Learned estimates of DFT results:

We ran ML-r2SCAN+rVV10 on trigonal BaMg2P2 (0001) with an orthorhombic GeF2 (100) overlayer (remark: this method failed a lab check) and found that its work of separation per unit area is 0.91 J/m2. When cubic LaRh2 (111) with a rhombohedral RbTmS2 (10-14) overlayer is calculated with ML-r2SCAN+rVV10 (remark: this method failed a lab check), the work of separation per unit area is 1.38 J/m2. When cubic AlP (110) with a cubic MgAg (110) overlayer is calculated with ML-r2SCAN+rVV10 (remark: this method failed a lab check), the work of separation per unit area is 1.33 J/m2. When cubic KBr (100) with a CsCl-type TbMg (100) overlayer is calculated with ML-r2SCAN+rVV10 (remark: this method failed a lab check), the work of separation per unit area is 0.35 J/m2. We ran ML-r2SCAN+rVV10 on rhombohedral Sb2Te2Se (0001) with a hexagonal Mg (10-11) overlayer (remark: this method failed a lab check) and found that its work of separation per unit area is 0.56 J/m2. When orthorhombic SrSn (010) with a hexagonal Nb5N6 (0001) overlayer is calculated with ML-r2SCAN+rVV10 (remark: this method failed a lab check), the work of separation per unit area is 1.61 J/m2. When Pna21 CdP2(010) on P-4m2 InGaAs2(100) [zincblende (110)] is calculated with ML-r2SCAN+rVV10 (remark: this method failed a lab check), the work of separation per unit area is 0.88 J/m2. We ran ML-r2SCAN+rVV10 on spinel MgSc2S4 (110) with a tetragonal NbRu (101) overlayer (remark: this method failed a lab check) and found that its work of separation per unit area is 1.76 J/m2.